- NbLi3S4 in No. 215, (210)-oriented surface: ML-r2SCAN γ_surf 0.39 J m⁻²
- C6H4B2N2SeCl6 in No. 15, Se_Cl center: an ML model of the study of a defect (r2SCAN+rVV10, against HSE06's band edges) (remark: further charges may be stable) E_f(defect) at E_F = (E_V + E_C)/2 for the most favorable chemical potentials 1.63 eV
- Cs2GeO3 (cesium metagermanate) in No. 14: ML-r2SCAN estimated energy band gap 3.94 eV
- PdBi2 contact to single-layer α-In2Se3 (octahedral indium down): ML-r2SCAN+rVV10 rigid work of separation 0.49 J m⁻²
- film of osmium(0001) on barium fluoride (110): ML-r2SCAN+rVV10 with HSE06 band edges n-type barrier height 3.91 eV
- Ca3Ce4Te8 in R-3m, (01-12) surface: ML-r2SCAN+rVV10 γ_surf 0.56 J m⁻²
- Ga3NbB2 in No. 5: ML-r2SCAN bulk modulus 137 GPa
- ZrCa3O4Br2 in No. 38: ML-r2SCAN m_h* 1.96 m0
- Be2Mn2Cs2Se3S3 in No. 2: ML-r2SCAN static dielectric constant ε_0 9.3
- Ru6SnGaY8 in No. 10: ML-r2SCAN formation energy from the elements -0.47 eV/atom
- Nb6NaCsO16 in No. 148: ML-r2SCAN bulk modulus 99 GPa
- La4N2Po3 in Pnma: ML-r2SCAN and r2SCAN+rVV10 ε_inf 9.1